Approximate values: calculated results with some random noise added.

Using approximate r2SCAN, we find that the energy for In-site substitution in the second In0.5Ga0.5As atomic layer with respect to the main interfacial site for Zn incorporated on Ga or In sites at the In0.5Ga0.5As/InP(001) heterojunction interface (areal density 1.43 × 10¹⁴ cm⁻²) is 0.01 eV.
In approximate r2SCAN, the grain-boundary segregation free energy ΔG_seg associated with Cu with Ni in solid solution (400 K) is 0.0 eV.
What does approximate r2SCAN give for the binding energy E_b ((Hf_In-O_i)^{+2} from Hf_In^{+1} + O_i^{+1}, positive means attraction) of the hafnium-oxygen pair (Hf_In–O_i) in c-indium oxide? -0.16 eV.
The approximate HSE06 data give the valence band lineup (Ge measured from Si) for the junction formed by a layer of Ge on (001)-oriented Si as about 0.95 eV.
The φ_Bn for Ti2N on GaN(000-1) (remark: this method failed its lab check), according to approximate r²SCAN with HSE06 band edges, is about 1.2 eV.
Within approximate HSE06, the dopant energy at the interface relative to that in bulk Si0.5Ge0.5 for an interfacial Te_Ge or Te_Si defect in the Si0.5Ge0.5/Si(001) heterostructure (areal density 1.69 × 10¹⁴ cm⁻²) (remark: the alloy is an ordered stand-in) comes to about 0.0 eV.
The approximate r²SCAN (Ansatz, unrelaxed) value of the E_seg (bulk → site) for a-Ti0.50(Si,Ge)0.50/Si0.5Ge0.5 interface model 1 with B_Ge in plane 3 (site 3, first shell of 2 Ge and 2 Si) is about -0.28 eV.
The predicted dopant energy at the interface relative to that in bulk GaAs for Mg incorporated on Ga or In sites at the In0.25Ga0.75As/GaAs(001) heterojunction interface (areal density 1.56 × 10¹⁴ cm⁻²), using approximate HSE06, is -0.23 eV.
In approximate HSE06, the binding energy E_b (neutral defects, positive means attraction) associated with the gallium-phosphorus pair (Ga_Ge–P_Ge) in germanium-I is 1.18 eV.
In this work, the binding energy E_b ((Sb_Ge-V_Ge)^{0} from Sb_Ge^{+1} + V_Ge^{-1}, positive means attraction) for the antimony-vacancy pair (Sb_Ge–V_Ge) in rutile germanium dioxide (remark: the host may rearrange around Sb_Ge–v_Ge(0); the host may rearrange around v_Ge(-1); v_Ge can rearrange into a lower defect) at the approximate r2SCAN level is 0.64 eV.
The value we adopt for the approximate HSE06 (Ansatz, unrelaxed) E_seg (bulk → site) of the C-on-Ge defect in atomic layer 2 (site 5, next to 3 Ge and 1 Si atoms) of the Si0.5Ge0.5/amorphous Ti0.50(Si,Ge)0.50 junction, wide sample 9 is 0.33 eV.
Note that the approximate r2SCAN highest saddle-point energy for solute jumps for migration of the Mg_In–V_In pair in indium phosphide (F-43m, zinc-blende, charge state -4) (remark: The guest and the vacancy have formal charges of one sign, so they may repel, and be kept together only by the definition; In r2SCAN a form with the empty site further from the guest, or the host further rearranged, lies up to 0.2 eV below the lowest compact form) is about 1.5 eV.
Applied to O on As's site next to Si on Al's site in zinc-blende AlAs (F-43m), approximate HSE06 gives the binding energy E_b (neutral defects, positive means attraction) as 2.19 eV.
